Output of a DFT surrogate for materials that may not exist.

Calculations on W/AlSb(001) with ML-r2SCAN yield an interface energy of 1.81 J/m².